ML-r2SCAN predicts that VPt deposited on In2AsP(001) has an interfacial energy of 0.74 J m-2.
ML-r2SCANh gives Cu2Na3KAs2 in P-1 (remark: without LO-TO splitting) a top zone-centre optical mode of 294 1/cm.
ML-r2SCAN+rVV10 gives monolayer InSe on In(101) an unrelaxed interfacial cleavage energy of 0.35 J m-2.
ML-r2SCAN+rVV10 predicts that Rb4TeI2 in P-1 has an estimated band-gap energy of 2.12 eV.
ML-r2SCAN gives Au4Ni in Imma a formation energy of 0.07 eV/atom.
ML-r2SCAN gives the (101) surface of RbSeO3F in Pnma an ionisation energy of 7.44 eV.
ML-r2SCAN gives a (331)-oriented V12Ge3Sb surface in Fm-3 an E_surf of 2.37 J m-2.
ML-r2SCAN on a learned potential's paths gives vacancy-mediated barium self-diffusion in barium tungstate (BaWO4) in I4_1/a (ion charge: 2, path: the easiest) an Em of 1.54 eV.
ML-r2SCAN+rVV10 gives a stack of two TaNiTe2 monolayers (remark: this method failed a lab check) a work of adhesion (Wad) of 0.372 J m-2.
ML-r2SCAN+rVV10 gives SnAl7Ge4Te14Se2 in I-4 a formation energy of -0.36 eV/atom.
ML-r2SCAN gives BiGaZr5 in Pnma a B0 of 101 GPa.
ML-r2SCAN predicts that Ru2S3O9 in Cc has a B0 of 55 GPa.
ML-r2SCAN+rVV10 gives a neutral As vacancy in BaLaAs2Se6 in P21/c (As-rich) an E_form of 1.42 eV.
ML-r2SCAN gives a-Al2O3 with a crystalline IrHf overlayer (remark: a learned potential made the glass) a work of separation with slabs frozen at the interface geometry of 3.78 J m-2.
ML-DD-RSH-CAM gives selenium-site nitrogen in CsAs2Se3 in Pnma (remark: further charges may be stable) a (0/−1) charge transition level above the VBM of 0.86 eV.
ML-r2SCAN gives amorphous Mo0.33Ni0.18P0.49 (remark: a learned potential made the glass) an energy of formation of -0.34 eV/atom.